Q: What does ML-r2SCAN+U give for Li$_{3}$MnAl$_{3}$O$_{7}$ [R$\bar{3}$m, no. 166]?
A: The G is 103 GPa.